ScB4 (space group P4/mbm), B migration by the vacancy mechanism, path: the easiest by ML-r2SCAN on a learned potential's paths -> migration barrier Em 0.65 eV
amorphous B44Sc33Hf17Ni6 oxide by ML-r2SCAN with HSE06's shift (remark: a learned potential made the glass; this method failed a lab check) -> estimated optical band gap Eg from the Tauc plot 5.52 eV
monoclinic As6Be3HgIr3Se4Si6 (space group #6) by ML-r2SCANh -> ε∞ 11.5
monoclinic BaF7FeNi (space group #14) by ML-r2SCAN+U (remark: without LO-TO splitting) -> maximum zone-center phonon frequency (no LO-TO splitting) 572 cm^-1